Estimated by a model fitted to DFT

Within surrogate HSE06, Re substituting for Hf next to a vacancy on the O sublattice in monoclinic HfO2 (P21/c) (remark: shallow levels aren't counted) is found to have a -1/-2 charge-state transition energy above the VBM of 4.9 eV.